Estimates from a network trained on simulations for real and hypothetical materials

crystal	symmetry	case	functional	result
hexagonal Zr₂CCa (101̄2)	P6₃/mmc	-	ML-DFT (PBEsol)	surface energy 1.31 J/m²
Sr5Li2O2	P4/mmm	(113) surface	ML-r2SCAN+rVV10	surface energy 0.48 J/m²
monoclinic Mg₃BO₇P	Cm	Vac_Mg migration, ion charge: 2, path: the easiest	ML-HSE06 on a learned potential's paths	diffusion barrier 1.10 eV
monoclinic Sc₂Te₃O₉	P2₁/c	-	ML-r2SCAN+rVV10	E_form -2.13 eV/atom